Output of a DFT surrogate for real and hypothetical materials (not calculations)

With ML-DFT-r2SCAN, we obtain for yttrium chromium silicide (YCr$_{10}$Si$_{2}$) [I4/mmm] a Young modulus of 205 GPa.
Calculations on lanthanum bismuth sulfide (La$_{2}$Bi$_{4}$S$_{9}$) [C2] with ML-DFT-r2SCAN yield a stabilisation energy of the hole polaron of 40 meV.
Calculations on TiRh2Ge2 [P4/mbm] with ML-DFT-r2SCAN yield a longitudinal wave velocity of 5.59 km/s.
Calculations on rubidium potassium indium antimonide (Rb$_{2}$KInSb$_{2}$) [Ibam] with ML-r²SCAN+rVV10 shifted to the HSE06 gap yield a n$_{∞}$ of 2.71.